# Learned estimates of DFT results for possibly hypothetical materials (not calculations)

| crystal | space group | method | predicted Eg [eV] |
|---|---|---|---|
| monoclinic Ti₆C₂Te₂P | C2/m, No. 12 | ML-r2SCAN meta-GGA | 0.00 |
| monoclinic GeCl₄·5H₂O | C2/c, No. 15 | ML-r²SCAN+rVV10 | 4.35 |
| monoclinic ordered KTe₀.₅S₁.₅ | P2₁/c, No. 14 | ML-r²SCAN+rVV10 | 2.62 |
| tetragonal ZrGa₂Al | I4̄m2, No. 119 | ML-r2SCAN meta-GGA | 0.00 |
| rhombohedral LaThB₄C₂ | R3̄m, No. 166 | ML-r2SCAN meta-GGA | 0.00 |
| hexagonal Mg₂FeAgF₇ | P6₃/mmc, No. 194 | ML-r2SCAN meta-GGA | 0.89 |
| orthorhombic Ca₂AlSi₃ | Imm2, No. 44 | ML-r2SCAN meta-GGA | 0.00 |
| orthorhombic BiNSe₃ | Fdd2, No. 43 | ML-r²SCAN+rVV10 | 1.05 |